Surrogate-model predictions for real and hypothetical materials (not simulated directly)

When SrAl2O4 (Pnnm) is calculated with ML-DFT (r2SCAN), the hole mass is 3.4 m_e.
We ran ML-hybrid DFT (HSE06) on Rb3GaS3 (P4_2/nmc) and found that its estimated band gap is 3.61 eV.
We ran ML-hybrid DFT (HSE06) on a vanadium-on-Sn substitution in chalcopyrite MgSnSb2 (remark: further charges may be stable) and found that its transition level above valence band (0/-1) is 0.13 eV.
We ran ML-RPBE on the (102) surface of V4Ga3Ge (P4/mmm) and found that its adsorption energy of CO by RPBE is -1.62 eV.
When AlP0.4375As0.5625/Al0.4375In0.5625As on a (110) GaAs substrate is calculated with ML-HSE06 + SOC (remark: this method failed a lab check), the hole barrier from the first layer into the second is -0.72 eV.
When Ti2Cu6AgGe2Se12 (Cm) is calculated with ML-DFT (r2SCAN), the energy of formation is -0.50 eV/atom.
We ran ML-DFT (r2SCAN) on ZnSb2F8 (C2/m) and found that its hole mass is 2.67 m_e.
We ran ML-r2SCAN+rVV10 on Li4SeS3O12F4 (P-1) and found that its energy of formation is -1.86 eV/atom.
When P2B3O3 (I4/mcm) is calculated with ML-r2SCAN+rVV10, the estimated band gap is 0.39 eV.
When Nb2VW2Mo4 (C2/m) is calculated with ML-DFT (r2SCAN), the bulk modulus is 252 GPa.
We ran ML-hybrid DFT (HSE06) on a F-on-O substitution in ordered Sr0.8Ca0.2O (I4/m) (remark: further charges may be stable) and found that its transition level above valence band (+1/0) is 4.92 eV.
When AlP(110) with a Ti2In5 overlayer is calculated with ML-DFT (r2SCAN), the interface energy is 0.96 J/m².
We ran ML-r2SCAN+D3 on amorphous As41Sn10Sb7S42 (remark: a learned potential made the glass) and found that its formation energy is -0.07 eV/atom.
When Pt hopping between interstitial positions in Pt (path: the easiest) is calculated with ML-r2SCAN on a learned potential's paths, the migration barrier is 0.68 eV.
When In0.25Al0.125Ga0.625As/GaAs on a (001) In0.25Al0.75As substrate is calculated with ML-HSE06 + SOC (remark: this method failed a lab check), the electron barrier from the first layer into the second is 0.06 eV.
We ran ML-DFT (r2SCAN) on Ni22Ge7S4 (Cm) and found that its shear modulus is 52 GPa.
We ran ML-DFT (r2SCAN) on amorphous B65Co26Ta9 (remark: a learned potential made the glass; the modulus is about 15% above a fully relaxed glass's) and found that its Young's modulus is 252 GPa.
We ran ML-DFT (r2SCAN) on Ho2RhAu (P2_1/m) and found that its phonon-limited resistivity at 300 K is 25.5 μΩ cm.
When the (201) surface of Tm2MnIn5 (Pbam) is calculated with ML-DFT (r2SCAN), the work function is 3.99 eV.
We ran ML-r2SCAN+rVV10 on monolayer MoSi2N4 on TiSe2 and found that its unrelaxed work of separation is 0.29 J/m².
We ran ML-r2SCAN+rVV10 with HSE06 band edges on SnO monolayer contacted by Pt(100) (remark: this method failed a lab check) and found that its electron barrier is 2.04 eV.
We ran ML-r2SCAN+rVV10 on amorphous Ta61Si21Ti18 oxide (remark: a learned potential made the glass) and found that its formation energy is -3.05 eV/atom.
When YRu on top of Al2O3 is calculated with ML-DFT (r2SCAN) (remark: a learned potential made the glass; this method failed a lab check), the effective work function is 3.38 eV.
When the (110) surface of SrCaMg2 (P4/mmm) is calculated with ML-DFT (r2SCAN), the surface energy is 0.57 J/m2.